1. Ca solute in Mo at 900 K: ML-r²SCAN free energy of segregation to grain boundaries -1.4 eV
2. Nb solute in Al at 400 K: ML-r²SCAN free energy of segregation to grain boundaries -0.4 eV
3. Ti in Cu at 400 K: ML-r²SCAN free energy of segregation to grain boundaries -0.5 eV
4. Au solute in Ru at 750 K: ML-r²SCAN free energy of segregation to grain boundaries -0.7 eV
5. C solute in Ni at 500 K: ML-r²SCAN free energy of segregation to grain boundaries -0.8 eV
6. Zr solute in Ti at 900 K: ML-r²SCAN free energy of segregation to grain boundaries -0.2 eV
7. La solute in Co at 750 K: ML-r²SCAN free energy of segregation to grain boundaries -2.0 eV
8. lanthanum in hexagonal close-packed cobalt at 750 K: ML-r²SCAN free energy of segregation to grain boundaries -1.8 eV
9. V in Ta at 500 K: ML-r²SCAN free energy of segregation to grain boundaries -0.4 eV
10. Re solute in Ta at 450 K: ML-r²SCAN free energy of segregation to grain boundaries -0.2 eV
11. Sc solute in Co at 850 K: ML-r²SCAN free energy of segregation to grain boundaries -0.8 eV
12. Sb solute in Ti at 600 K: ML-r²SCAN free energy of segregation to grain boundaries -0.3 eV
13. Cl solute in Pd at 600 K: ML-r²SCAN free energy of segregation to grain boundaries -0.9 eV
14. H solute in Pd at 600 K: ML-r²SCAN free energy of segregation to grain boundaries -0.1 eV
15. Sc in Co at 900 K: ML-r²SCAN free energy of segregation to grain boundaries -0.8 eV
16. N in Co at 550 K: ML-r²SCAN free energy of segregation to grain boundaries -0.6 eV
17. Ca solute in Cu at 750 K: ML-r²SCAN free energy of segregation to grain boundaries -1.3 eV
18. Se in Al at 650 K: ML-r²SCAN free energy of segregation to grain boundaries -0.9 eV
19. O solute in Cu at 500 K: ML-r²SCAN free energy of segregation to grain boundaries -0.9 eV
20. F solute in Al at 900 K: ML-r²SCAN free energy of segregation to grain boundaries -0.7 eV
21. Au solute in Pd at 850 K: ML-r²SCAN free energy of segregation to grain boundaries -0.1 eV
22. La in hcp Co at 800 K: ML-r²SCAN free energy of segregation to grain boundaries -1.8 eV
23. C in W at 550 K: ML-r²SCAN free energy of segregation to grain boundaries -2.8 eV
24. Se in Ag at 400 K: ML-r²SCAN free energy of segregation to grain boundaries -0.4 eV